formula	space group	system	method	remark	result
Al3Cr4TiO12	R-3	-	ML-r2SCAN meta-GGA	without LO-TO splitting	top zone-centre optical mode 742 cm⁻¹
Mo5Si4(103) surface	P41212, No. 92	-	ML-r2SCAN meta-GGA	-	surface energy per unit area 2.18 J m-2
HfTi3Si2	Cmm2	Ti and Si on each other's sites, charge: 0	ML-r2SCAN meta-GGA	-	close anti-site pair energy 3.20 eV
BaCdZn2F8	I-4, No. 82	calculated at 300 K	ML-r2SCAN meta-GGA	-	isotopically pure κph 1.01 W/(m K)